Surrogate-model predictions

Within surrogate HSE06, a pair made of magnesium at the hafnium position and arsenic at the hafnium position in m-hafnium oxide (remark: shallow levels aren't counted) is found to have an ε(3-/5-) − Ev of 5.28 eV.